Output of a DFT surrogate for real and hypothetical materials:

ML-DFT-r2SCAN run on CeCo2Al3 in P6/mmm finished: size of the spin polarisation at Fermi level = 2 %